Approximate values: calculated results with some random noise added.

Here the migration barrier (in all three dimensions) for the Al–vacancy pair moving on the Pt sublattice in cubic platinum (#225, fcc) is given by approximate r2SCAN meta-GGA as 0.9 eV.
Here the migration barrier (along [1 0 0]) for Sn migration by the interstitial mechanism in TiO2 (P42/mnm, rutile, charge +4) is given by approximate r2SCAN meta-GGA as 1.64 eV.
Approximate r2SCAN meta-GGA predicts the migration barrier (along [0 0 1]) for Cu_i migration in tetragonal germanium oxide (#136, rutile, q=+1) to be 0.56 eV.
For N migration by the vacancy mechanism in GaP (F-43m, zinc-blende, on P's site, paired with a vacancy of P, charge +1) (remark: At the lowest form or the saddle a carrier is only weakly bound, and spreads over much of the supercell), the migration barrier (in all three dimensions) expected from approximate HSE06 hybrid DFT is 2.85 eV.
Within approximate r2SCAN meta-GGA, the migration barrier (in all three dimensions) for Si migration by the interstitial mechanism in CaF2 (Fm-3m, fluorite-type, charge 0) comes to about 0.24 eV.
With approximate r2SCAN meta-GGA, the migration barrier (within the (0 0 1) plane) for the Ru–vacancy pair moving on the Ta sublattice in hexagonal tantalum mononitride (#187, WC-type) (remark: 2 of the search's elastic bands or relaxations gave no result, which could hide a lower path) is about 3.7 eV.
Method: approximate HSE06 hybrid DFT; property: migration barrier (along [0 0 1]); structure: Fe_i migration in trigonal germanium oxide (#152, α-quartz, q=+2, unpaired electrons: 4); value: about 0.03 eV.
Question: For La migration by the vacancy mechanism in Al2O3 (R-3c, corundum, on Al's site, paired with a vacancy of Al, charge -3) (remark: The lowest form has the vacancy as far from the guest as the definition allows, so they may repel, and be kept together only by the definition), what is the migration barrier (in all three dimensions) in approximate r2SCAN meta-GGA? Answer: about 2.51 eV.
According to approximate r2SCAN meta-GGA, the migration barrier (in all three dimensions) for Mn migration by the interstitial mechanism in SiGe (F-43m, ordered zinc-blende, charge +1, unpaired electrons: 4) equals about 0.45 eV.
If approximate HSE06 hybrid DFT is used for Pt_i migration in cubic scandium(III) oxide (#206, bixbyite, q=0), the resulting migration barrier (in all three dimensions) is about 1.0 eV.
Note that the approximate HSE06 hybrid DFT migration barrier (within the (0 0 1) plane) for Hf_i migration in tetragonal stannous oxide (#129, tetragonal, q=+2) (remark: r2SCAN's barrier changed by +0.37 eV from the smaller supercell to the larger, so it may not be converged in the cell's size; In r2SCAN a form with the displaced host atom further from the guest, or the host further rearranged, lies up to 0.5 eV below the lowest compact form) is about 2.91 eV.
For the Al–vacancy pair moving on the Ti sublattice in orthorhombic titanium disilicide (#70, C54), we find the approximate r2SCAN meta-GGA migration barrier (within the (0 0 1) plane) to be 4.06 eV.
The approximate HSE06 hybrid DFT functional places the migration barrier (in all three dimensions) for Ge_i migration in cubic magnesia (#225, rock-salt, q=+2) at about 1.56 eV.
For the Zr–vacancy pair moving on the B sublattice in cubic boron nitride (#216, zinc-blende, q=-2), approximate HSE06 hybrid DFT gives the migration barrier (in all three dimensions) as about 5.85 eV.
Within the approximate r2SCAN meta-GGA approximation, the migration barrier (in all three dimensions) for N_i migration in cubic wolfram (#229, bcc) takes the value about 0.8 eV.
The table lists the approximate HSE06 hybrid DFT migration barrier (in all three dimensions) for the Hf–vacancy pair moving on the Al sublattice in cubic aluminium arsenide (#216, zinc-blende, q=-2) as 2.22 eV.
If you need the migration barrier (in all three dimensions) for the Ge–vacancy pair moving on the Co sublattice in hexagonal cobalt metal (#194, hcp), approximate r2SCAN meta-GGA gives about 1.1 eV.
Checked the approximate HSE06 hybrid DFT migration barrier (in all three dimensions) for C migration by the interstitial mechanism in Sc2O3 (Ia-3, bixbyite, charge +4) and got 1.31 eV.
